Machine-learning estimates for known or invented materials (not simulated directly)

[ML-HSE06 on a learned potential's paths] calcium titanium oxide CaTi4O9 in Pmmn, calcium vacancy (Vac_Ca) diffusion, ion charge: 2, path: the easiest: diffusion energy barrier = 1.37 eV
[ML-HSE06 with spin–orbit coupling] interface of Si with ZnSSe (Se fraction 0.9375) on GaAs(001) (remark: this method failed a lab check): conduction band offset ΔE_c (positive if lower in Si) = 0.58 eV